Note: every value here is a machine-learned estimate of the named method's result; none was calculated or measured. Some random noise has been added.

Turning to an extra iron atom between lattice sites at the interface that Si(110) forms with Er (remark: an idealized interface), the ML-predicted r2SCAN segregation energy (best interface site versus semiconductor bulk, negative values favour pile-up) amounts to -2.9 eV.
For the HfNi₂Si₂/Si(111) heterointerface hosting an interstitial hafnium atom (remark: an idealized interface), the ML-predicted r2SCAN dopant segregation energy (positive if the dopant prefers the semiconductor interior to every interface site) is -3.42 eV.
For a system consisting of a single sodium interstitial at the interface between BaGe₆ and Si(001) (remark: an idealized interface), the ML-predicted r2SCAN energy of segregation (dopant at the optimal interface site minus dopant in the semiconductor) is about -2.3 eV.
Note on the sulfur interstitial at the buried interface of PdSi-covered Si(110) (remark: an idealized interface): dopant segregation energy with ML-predicted r2SCAN is -2.50 eV.
Method: ML-predicted r2SCAN; property: bulk-to-interface transfer energy (dopant energy at the best interface site minus that in the semiconductor); structure: the Ta_i defect located at the Ge(001)/ZrNi₃ boundary (remark: an idealized interface); value: about -2.72 eV.
